Machine-learning estimates, not calculations

| Crystal | Method | Remark | Work of separation [J/m²] |
|---|---|---|---|
| PdHg(101) covered by Ta5B6(010) | ML-estimated r2SCAN+rVV10 | - | 3 |
| AlInP2(100) [zincblende (110)] covered by monoclinic Ga2O3(100) | ML-estimated r2SCAN+rVV10 | - | 0.8 |
| AgTcO4(001) covered by NaH(100) | ML-estimated r2SCAN+rVV10 | - | 0.5 |
| GaAs(110) covered by TiB2(10-11) | ML-estimated r2SCAN+rVV10 | this method failed a lab check: work of separation | 1.6 |
| ZnSnP2(100) covered by cubic NbN(100) | ML-estimated r2SCAN+rVV10 | this method failed a lab check: work of separation | 1 |
| CoF2(100) covered by Zr3AlN(021) | ML-estimated r2SCAN+rVV10 | this method failed a lab check: work of separation | 2.7 |
| MgSiN2(100) covered by NiSi(001) | ML-estimated r2SCAN+rVV10 | this method failed a lab check: work of separation | 3.2 |
| SrCuAs(10-10) covered by hexagonal BN(0001) | ML-estimated r2SCAN+rVV10 | - | 0.4 |
| I4/mmm In(110) on Pm-3m SrMnO3(100) | ML-estimated r2SCAN+rVV10 | this method failed a lab check: work of separation | 1.7 |
| SiO2(001) (P41212) covered by NaScO2(10-14) | ML-estimated r2SCAN+rVV10 | - | 1.6 |
| P63/mmc Ru(0001) on P42/mnm V8N(100) | ML-estimated r2SCAN+rVV10 | - | 6 |
| P4/nmm Ba2OTe(001) on Fm-3m Tl2PtCl6(100) | ML-estimated r2SCAN+rVV10 | - | 0.4 |
| Cmcm ZrSi(010) on F-43m ZnSe(110) | ML-estimated r2SCAN+rVV10 | this method failed a lab check: work of separation | 0.6 |
| Cu3Al(021) covered by Ir(100) | ML-estimated r2SCAN+rVV10 | - | 4.9 |
| Sr2B2O5(100) covered by GdInO3(11-20) | ML-estimated r2SCAN+rVV10 | - | 0.8 |
| B-ended MgB2(10−14) covered by Nb(110) | ML-estimated r2SCAN+rVV10 | this method has passed no lab check, and failed one on pairs that react | 3.1 |
| LaB6(111) covered by Au(001) | ML-estimated r2SCAN+rVV10 | this method has passed no lab check, and failed one on pairs that react | 1.8 |
| AlAs(110) covered by Nb4AlC3(0001) | ML-estimated r2SCAN+rVV10 | this method failed a lab check: work of separation | 2.7 |
| Fm-3m Rh2P(111) on P-3m1 Sb2Te(0001) | ML-estimated r2SCAN+rVV10 | - | 1.3 |
| Ag(110) covered by MgAu(110) | ML-estimated r2SCAN+rVV10 | - | 1.9 |
| Pm-3m HfRu(100) on Pnma Ca3AsN(100) | ML-estimated r2SCAN+rVV10 | this method failed a lab check: work of separation | 1.8 |
| Ca-ended CaTiO3(010) covered by Au(111) | ML-estimated r2SCAN+rVV10 | this method failed a lab check: a work of adhesion's change between two substrates | 0.9 |
| NdTe(100) covered by Nb5Se4(100) | ML-estimated r2SCAN+rVV10 | - | 0.5 |
| Lu(10-11) covered by Mg(10-10) | ML-estimated r2SCAN+rVV10 | - | 2 |
| Cu2CdSnS4(001) covered by YbHg(100) | ML-estimated r2SCAN+rVV10 | this method failed a lab check: work of separation | 2.7 |
| Nb3Se4(10-10) covered by Ta2Se(001) | ML-estimated r2SCAN+rVV10 | - | 1 |
| MoO3(100) covered by Nb2Se9(010) | ML-estimated r2SCAN+rVV10 | - | 0.3 |
| Pbam PbZrO3(001) on Fm-3m ThO2(110) | ML-estimated r2SCAN+rVV10 | - | 1.5 |
| LaN(100) covered by CdP2(100) | ML-estimated r2SCAN+rVV10 | - | 1 |
| NdAlO3(01-12) covered by ZrSe3(001) | ML-estimated r2SCAN+rVV10 | - | 0.6 |
| P-3m1 Co2AlSi2(11-20) on P6/mmm NbAu2(10-10) | ML-estimated r2SCAN+rVV10 | - | 4.1 |
| In(110) covered by NbAs(001) | ML-estimated r2SCAN+rVV10 | - | 3.4 |